Approximate values from a learned model for materials that may not exist:

With ML-r2SCAN, we obtain for the (010) orthorhombic SnNbMn surface (space group Cmcm, orthorhombic) a γ_surf of 1.12 J/m2.
Calculations on the cubic Au(111)/monoclinic CuAl(112̄) interface with ML-r2SCAN+rVV10 (remark: this method failed a lab check) yield an interface separation energy of 2.77 J/m2.